Machine-learning estimates, not calculations

Crystal	Space group	System	Theory	Migration barrier [eV]
HfO2	Pca21	Se migration by the vacancy mechanism, polar orthorhombic, on O's site, paired with a vacancy of O, charge 0	ML-predicted DFT-HSE06	3.04
ZrO2	P4_2/nmc, #137	diffusion of interstitial Ge, tetragonal, doubly positive	ML-predicted DFT-HSE06	1.9
GeO2	P3_121, #152	diffusion of interstitial Co, α-quartz, triply positive	ML-DFT-HSE06	0.6
Si	Fd-3m, #227	diffusion of interstitial W, diamond-cubic, singly positive	ML-DFT-r2SCAN	1.54
AlN	P6_3mc, #186	diffusion of interstitial Cd, wurtzite, net charge 0	surrogate DFT-HSE06	0.5
BAs	F-43m, #216	diffusion of interstitial N, zinc-blende, triply positive	estimated DFT-HSE06	1.63
Al2O3	R-3c, #167	diffusion of the W_{Al}-Vac_{Al} complex, corundum, net charge 0	ML-estimated DFT-HSE06	3.01
SnO2	P42/mnm	C migration by the interstitial mechanism, rutile, charge +2	surrogate DFT-HSE06	1.32